Surrogate-model predictions

Task: estimate the estimated r2SCAN+rVV10 result for hexagonal WB2(0001) on top of tetragonal NbGa3(001).
Answer: work of separation 4.87 J/m²

Q: What does estimated r2SCAN+rVV10 give for hexagonal Ru(0001) on top of orthorhombic PbO(100) (remark: this method failed a lab check: work of separation)?
A: The work of separation is 1.25 J/m².

Q: What does estimated r2SCAN+rVV10 give for tetragonal Ta4N5(001) on top of cubic Li(100)?
A: The work of separation is 2.06 J/m².

Task: estimate the estimated r2SCAN+rVV10 result for Li(110) in contact with MgSiN2(100) (remark: this method failed its lab check).
Answer: work of separation 1.7 J/m²

Task: estimate the estimated r2SCAN+rVV10 result for Pb(111) in contact with MoB2(10−14) (remark: this method has passed no lab check, and failed one on pairs that react).
Answer: work of separation 1.74 J/m²

Task: estimate the estimated r2SCAN+rVV10 result for P63/mmc Re(0001) on Fd-3m LuRh2(110).
Answer: work of separation 4.38 J/m²

Q: What does estimated r2SCAN+rVV10 give for hexagonal Hf5Al3N(10-10) on top of hexagonal Hf5Si3(10-10)?
A: The work of separation is 4.44 J/m².

Task: estimate the estimated r2SCAN+rVV10 result for cubic Au(111) on top of hexagonal Zr5Ge3(0001).
Answer: work of separation 3.6 J/m²

Q: What does estimated r2SCAN+rVV10 give for cubic YPd3(100) on top of cubic SrCl2(110) (remark: this method failed a lab check: work of separation)?
A: The work of separation is 0.8 J/m².

Task: estimate the estimated r2SCAN+rVV10 result for hexagonal ZrTe(10-10) on top of orthorhombic GeSe(001) (remark: this method failed a lab check: work of separation).
Answer: work of separation 0.39 J/m²

Task: estimate the estimated r2SCAN+rVV10 result for Pd(001) in contact with polar orthorhombic hafnia-structured HfO2(100) (remark: this method failed a lab check: a work of adhesion's change between two substrates).
Answer: work of separation 1.36 J/m²

Task: estimate the estimated r2SCAN+rVV10 result for cubic LiGa(111) on top of cubic HfRu(100).
Answer: work of separation 3.06 J/m²

Task: estimate the estimated r2SCAN+rVV10 result for trigonal Ti2O(01-11) on top of tetragonal ZnIn2Se4(001) (remark: this method failed a lab check: work of separation).
Answer: work of separation 2.19 J/m²

Task: estimate the estimated r2SCAN+rVV10 result for P4132 Mo3Al2C(100) on Pm-3m HoRh(100).
Answer: work of separation 4.67 J/m²

Q: What does estimated r2SCAN+rVV10 give for Ca(001) on HfO2(100) (polar orthorhombic hafnia structure) (remark: this method failed a lab check: a work of adhesion's change between two substrates)?
A: The work of separation is 1.53 J/m².

Q: What does estimated r2SCAN+rVV10 give for Fm-3m HfN(100) on F-43m ScAuSn(100) (remark: this method failed a lab check: work of separation)?
A: The work of separation is 1.71 J/m².

Q: What does estimated r2SCAN+rVV10 give for Pm-3m YMg(110) on Pnma SrTa2O6(100) (remark: this method failed a lab check: work of separation)?
A: The work of separation is 1.98 J/m².

Task: estimate the estimated r2SCAN+rVV10 result for Fm-3m LaMg3(110) on Cmcm Ta3N5(001) (remark: this method failed a lab check: work of separation).
Answer: work of separation 2.31 J/m²

Q: What does estimated r2SCAN+rVV10 give for cubic LaPb3(100) on top of tetragonal In2S3(001) (remark: this method failed a lab check: work of separation)?
A: The work of separation is 1.14 J/m².

Q: What does estimated r2SCAN+rVV10 give for orthorhombic Na2PtO2(011) on top of tetragonal TlInSe2(100)?
A: The work of separation is 0.44 J/m².

Task: estimate the estimated r2SCAN+rVV10 result for hexagonal Mg(0001) on top of cubic TiIr3(111).
Answer: work of separation 3.15 J/m²

Task: estimate the estimated r2SCAN+rVV10 result for cubic PdGa(110) on top of cubic CsCl(110) (remark: this method failed a lab check: work of separation).
Answer: work of separation 0.44 J/m²

Task: estimate the estimated r2SCAN+rVV10 result for Pm-3m TmTl(110) on Pmc21 AlInN2(100) [wurtzite (11-20)] (remark: this method failed a lab check: work of separation).
Answer: work of separation 2.26 J/m²

Task: estimate the estimated r2SCAN+rVV10 result for hexagonal MoP(0001) on top of cubic ThSe(100).
Answer: work of separation 2.7 J/m²